According to ML-r2SCAN+rVV10, amorphous Zn63Sn15In12Si10 oxide (remark: a learned potential made the glass) has a formation energy of -1.81 eV/atom.
At the ML-r2SCAN meta-GGA level, Ni69B13Hf13Zr5 metallic glass (remark: a learned potential made the glass) shows a formation energy of -0.29 eV/atom.
According to ML-r2SCAN meta-GGA, Nb47Zn53 metallic glass (remark: a learned potential made the glass) has a formation energy of 0.04 eV/atom.
According to ML-r2SCAN+rVV10, amorphous 57.5Y2O3-31.1Nb2O5-11.3TiO2 (mol%) (remark: a learned potential made the glass) has a formation energy of -3.52 eV/atom.
According to ML-r2SCAN+rVV10, a-Al76H10N14 (2.346 g/cc) (remark: a learned potential made the glass) has a formation energy of -0.19 eV/atom.
According to ML-r2SCAN+rVV10, amorphous 50In2O3-13.8Ga2O3-27.6SnO2-8.6Al2O3 (mol%) (remark: a learned potential made the glass) has a formation energy of -1.95 eV/atom.
At the ML-r2SCAN+rVV10 level, amorphous Al93Si7 oxynitride with 23% N (remark: a learned potential made the glass) shows a formation energy of -2.73 eV/atom.
According to ML-r2SCAN+rVV10, amorphous C77P16O7 at 2.629 g/cm³ (remark: a learned potential made the glass) has a formation energy of 0.30 eV/atom.
According to ML-r2SCAN+rVV10, amorphous C24H34Sb42 at 2.326 g/cm³ (remark: a learned potential made the glass) has a formation energy of 0.17 eV/atom.
According to ML-r2SCAN+rVV10, amorphous 64Al2O3-36Nb2O5 (mol%) (remark: a learned potential made the glass) has a formation energy of -3.05 eV/atom.
According to ML-r2SCAN+rVV10, amorphous Ti44Si41Sr15 oxide (remark: a learned potential made the glass) has a formation energy of -3.19 eV/atom.
At the ML-r2SCAN+rVV10 level, amorphous 66.4Al2O3-23SiO2-10.6La2O3 (mol%) (remark: a learned potential made the glass) shows a formation energy of -3.27 eV/atom.
According to ML-r2SCAN+rVV10, amorphous 21.2In2O3-31.5SnO2-26.7ZnO-20.6HfO2 (mol%) (remark: a learned potential made the glass) has a formation energy of -2.11 eV/atom.
According to ML-r2SCAN+rVV10, amorphous Si83Zr17 oxynitride with 7% N (remark: a learned potential made the glass) has a formation energy of -2.90 eV/atom.
At the ML-r2SCAN+rVV10 level, a-Si0.66Ge0.34O1.607N0.262 (remark: a learned potential made the glass) shows a formation energy of -2.25 eV/atom.
According to ML-r2SCAN+rVV10, amorphous 78.7SiO2-9.3P2O5-12CaO (mol%) (remark: a learned potential made the glass) has a formation energy of -2.89 eV/atom.
According to ML-r2SCAN+rVV10, amorphous 47.1B2O3-18.2La2O3-34.7SiO2 (mol%) (remark: a learned potential made the glass) has a formation energy of -2.95 eV/atom.
According to ML-r2SCAN meta-GGA, amorphous Si80Y20 (remark: a learned potential made the glass) has a formation energy of -0.07 eV/atom.
According to ML-r2SCAN meta-GGA, Zr53Al33Si14 metallic glass (remark: a learned potential made the glass) has a formation energy of -0.42 eV/atom.
According to ML-r2SCAN meta-GGA, Ti44Al37P19 metallic glass (remark: a learned potential made the glass) has a formation energy of -0.54 eV/atom.
According to ML-r2SCAN+rVV10, amorphous 64SiO2-21ZnO-15ZrO2 (mol%) (remark: a learned potential made the glass) has a formation energy of -2.84 eV/atom.
At the ML-r2SCAN meta-GGA level, Fe71Si15Zr9Ga5 metallic glass (remark: a learned potential made the glass) shows a formation energy of -0.08 eV/atom.
According to ML-r2SCAN+rVV10, a-Lu0.54Al0.27La0.19O0.719N0.521 (remark: a learned potential made the glass) has a formation energy of -2.67 eV/atom.
According to ML-r2SCAN meta-GGA, Co64Ta12Zr24 metallic glass (remark: a learned potential made the glass) has a formation energy of -0.04 eV/atom.